Al$_{4}$CuF$_{30}$In$_{4}$Ni in P$\bar{1}$
functional: ML-r2SCAN
ε$_{∞}$ (r2SCAN): 2.64